* TaHf9InO21 (space group P-1, No. 2): ML-r²SCAN longitudinal sound velocity 4.99 km/s
* Zn3HgTe4 (space group I-42m): ML-r²SCAN longitudinal sound velocity 3.49 km/s
* Lu2Sc6Ga2Ir (space group C2/m): ML-r²SCAN longitudinal sound velocity 4.41 km/s
* Bi2Cu2Mg3BaAs2 (space group Pnma, No. 62): ML-r²SCAN longitudinal sound velocity 3.80 km/s
* CoCa2Ir (space group P4/mmm): ML-r²SCAN longitudinal sound velocity 3.97 km/s
* MnOsZr (space group Imma, No. 74): ML-r²SCAN longitudinal sound velocity 4.99 km/s
* SrYGe2Ga2 (space group P-3m1, No. 164): ML-r²SCAN longitudinal sound velocity 4.85 km/s
* PtCu5 (space group Cmmm, No. 65): ML-r²SCAN longitudinal sound velocity 4.72 km/s
* Sn6Cr2ErCaO9 (space group R-3, No. 148): ML-r2SCAN+U longitudinal sound velocity 4.65 km/s
* Mg6Se5S (space group P31m): ML-r²SCAN longitudinal sound velocity 4.90 km/s
* ZrYSb2 (space group R-3m, No. 166): ML-r2SCAN+rVV10 longitudinal sound velocity 4.62 km/s
* Ga4Ca5 (space group Cmmm, No. 65): ML-r²SCAN longitudinal sound velocity 4.40 km/s
* ordered Sc2CTe0.5Se0.5 (space group P-6m2, No. 187): ML-r²SCAN longitudinal sound velocity 6.64 km/s
* SnNi7Te9As8 (space group Cmc2_1, No. 36): ML-r²SCAN longitudinal sound velocity 4.19 km/s
* WAcYO6 (space group P312, No. 149): ML-r²SCAN longitudinal sound velocity 5.20 km/s
* Au4SnRh3 (space group I4/mmm, No. 139): ML-r²SCAN longitudinal sound velocity 3.95 km/s
* Pt2IrMg3K3 (space group P-62m, No. 189): ML-r²SCAN longitudinal sound velocity 3.23 km/s
* AgFeNb4 (space group P4/mmm, No. 123): ML-r²SCAN longitudinal sound velocity 5.01 km/s
* Fe2BiO6 (space group C2/c, No. 15): ML-r²SCAN longitudinal sound velocity 5.49 km/s
* Sb3O6B (space group I4/mcm, No. 140): ML-r²SCAN longitudinal sound velocity 3.83 km/s
* TlScO3 (space group R-3): ML-r²SCAN longitudinal sound velocity 5.64 km/s
* Ca2Na (space group Pnma): ML-r²SCAN longitudinal sound velocity 3.92 km/s
* Mn3Ti2Si3C2 (space group P2_13, No. 198): ML-r²SCAN longitudinal sound velocity 7.89 km/s
* Zn17Lu2 (space group R-3m, No. 166): ML-r²SCAN longitudinal sound velocity 4.63 km/s